| formula | space group | case | theory | ionization energy [eV] |
|---|---|---|---|---|
| triclinic ordered Li₂MgTe₁.₅S₀.₅(010) | P1̄ | - | ML-r2SCAN meta-GGA | 5.61 |
| rhombohedral LaKO₂(112̄3) | R3̄m | - | ML-r2SCAN meta-GGA | 3.57 |
| tetragonal MgCu₂SiTe₄(102) | I4̄2m | - | ML-r2SCAN meta-GGA | 5.09 |
| tetragonal In₃CuP₂Se₂(001) | P4̄m2 | - | ML-r2SCAN meta-GGA | 5.61 |
| orthorhombic TiCs₂O₃(100) | Cmc2₁ | - | ML-r2SCAN meta-GGA | 3.51 |
| orthorhombic AgYBaS₃(130) | Cmcm | - | ML-r2SCAN+rVV10 | 4.47 |
| CaBe2P2 | P-3m1 | (01-11) surface | ML-r2SCAN meta-GGA | 3.94 |
| trigonal V₂MgO₆(101̄2) | P3̄1m | - | ML-r2SCAN meta-GGA | 7.71 |
| trigonal InZnBiF₆(0001) | P312 | - | ML-r2SCAN meta-GGA | 6.12 |
| triclinic Al₆As₄O₁₅(102) | P1̄ | - | ML-r2SCAN meta-GGA | 6.48 |
| rhombohedral NiBa₃O₄(213̄1) | R3c | - | ML-r2SCAN meta-GGA | 2.78 |
| tetragonal GeSi₂O₆(001) | P4₃2₁2 | - | ML-r2SCAN meta-GGA | 7.90 |
| trigonal Bi₂Y₄O₉(011̄2) | P3̄m1 | - | ML-r2SCAN meta-GGA | 4.80 |
| monoclinic UCrBa₂S₆(101̄) | C2/m | - | ML-r2SCAN meta-GGA | 5.08 |
| monoclinic Fe₃InSi₄As₁₃(100) | C2 | - | ML-r2SCAN meta-GGA | 5.04 |
| monoclinic ordered Ba₀.₅Sr₀.₅CO₃(012) | P2₁/m | - | ML-r2SCAN meta-GGA | 5.61 |
| monoclinic RhSrF₅(102̄) | C2/c | - | ML-r2SCAN meta-GGA | 6.00 |
| monoclinic SnYGaHgP₄(001) | Pc | - | ML-r2SCAN meta-GGA | 5.37 |
| trigonal MoIn₂Ba₃O₉(101̄2) | P3̄m1 | - | ML-r2SCAN meta-GGA | 5.59 |
| hexagonal Mo₂Ga₃S₇(123̄0) | P6̄ | - | ML-r2SCAN+rVV10 | 5.51 |
| monoclinic ordered CdSb₀.₅P₀.₅(001) | P2₁/c | - | ML-r2SCAN+rVV10 | 4.57 |
| orthorhombic HgCu₂SiS₄(110) | Pmc2₁ | - | ML-r2SCAN meta-GGA | 5.10 |
| Zn3Se2S | P63/mmc | (10-10) surface | ML-r2SCAN+rVV10 | 5.94 |
| orthorhombic TeI₃Cl(010) | Pmn2₁ | - | ML-r2SCAN meta-GGA | 6.57 |